Machine-learning estimates for known or invented materials (not first-principles results):

| crystal | functional | remark | reversible work per unit area to separate the interface into two free surfaces [J/m^2] |
|---|---|---|---|
| B2O3(01−11) covered by Cu(111) | ML-r²SCAN+rVV10 | this method failed a lab check | 0.36 |
| MoB(112) covered by W(110) | ML-r²SCAN+rVV10 | this method failed a lab check | 5.29 |
| NaF(110) covered by Al3Sc(111) | ML-r²SCAN+rVV10 | this method failed a lab check | 0.67 |
| WSi2(110) covered by Fe(110) | ML-r²SCAN+rVV10 | this method failed a lab check | 4.59 |
| Cu(001) on SiO2(100) (rutile structure) | ML-r²SCAN+rVV10 | this method failed a lab check | 0.40 |
| Pd2Si(11−21) covered by Nb(110) | ML-r²SCAN+rVV10 | this method failed a lab check | 3.89 |
| Ta-terminated Ta2B(001) covered by Fe(110) | ML-r²SCAN+rVV10 | this method failed a lab check | 4.98 |
| W(110) on BaO-ended BaZrO3(001) (cubic perovskite structure) | ML-r²SCAN+rVV10 | this method failed a lab check | 1.01 |